Properties predicted by machine learning for possibly hypothetical materials (not first-principles results)

Crystal  Symmetry  Theory  Estimated band gap [eV]
Co₂O₆Te  Pbcm, orthorhombic  ML-HSE06  2.89
As₂MnO₄  P4₂/mbc, tetragonal  ML-HSE06  3.41
ordered ZnGaSb₀.₂₅As₁.₇₅  F4̄3m, cubic  ML-GW (G0W0 from HSE06)  0.38
Mg3Mn2(CN2)5  C2/m  ML-HSE06  3.92